Predictions of a model fitted to DFT for real and hypothetical materials (not first-principles results)

Formula, Symmetry, Theory, Strongest infrared line's intensity [km/mol]
tetragonal LuYGaSbO7, "I-42d, #122", ML-r2SCAN meta-GGA, 1894
monoclinic Cr(SO4)F, "C2/c, #15", ML-r2SCAN+U and HSE06, 1722
orthorhombic Mg14Sc5CrNiO24, "Pca2_1, #29", ML-r2SCAN+U and HSE06, 3980
rhombohedral scandium(III) molybdate, "R3m, #160", ML-r2SCAN+U and HSE06, 5822
orthorhombic MoO(AsO4), "P2_12_12_1, #19", ML-r2SCAN+U and HSE06, 1743
Gd3Al5O12 garnet, -, ML-DFT (PBEsol), 3134
GeMgSe, Pmn21, ML-r2SCAN meta-GGA, 212
monoclinic Zn5Ti2O10, "Cc, #9", ML-r2SCAN+U and PBEsol+U, 1601
monoclinic Ba3CrFe3PbO11, "C2/c, #15", ML-r2SCAN+U and PBEsol+U, 2279
monoclinic Gd2O2(SO4), "C2/c, #15", ML-r2SCAN meta-GGA, 1134
orthorhombic Mg3WN4, "Pmn2_1, #31", ML-r2SCAN meta-GGA, 1902
orthorhombic Ba2YGaS5, "Cmc2_1, #36", ML-r2SCAN+rVV10 and r2SCAN, 659
pyrochlore erbium ruthenate, -, ML-PBEsol+U, 5283
orthorhombic LiCrZrS4, "Imma, #74", ML-r2SCAN+rVV10 and r2SCAN, 926
monoclinic distrontium divanadate, "C2/m, #12", ML-r2SCAN meta-GGA, 3607
tetragonal BaNiZnF6, "P4_2nm, #102", ML-r2SCAN+U and HSE06, 473
trigonal Hf2N2Se, "P-3m1, #164", ML-r2SCAN meta-GGA, 4509
triclinic SbNOF6, "P1, #1", ML-r2SCAN+rVV10 and r2SCAN, 417
rhombohedral AgBiO2, "R-3, #148", ML-r2SCAN meta-GGA, 1027
NaCuAl2Te2Se2, C2, ML-r2SCAN+rVV10 and r2SCAN, 435
monoclinic Fe2O(VO4), "C2/c, #15", ML-r2SCAN+U and PBEsol+U, 2155
monoclinic SbGaCr2S6, "P2_1/m, #11", ML-r2SCAN and PBEsol+U, 652
orthorhombic CaGe2S4, "Pnma, #62", ML-r2SCAN+rVV10 and r2SCAN, 456
Ag2CdSiTe3S, Cm, ML-r2SCAN+rVV10 and r2SCAN, 515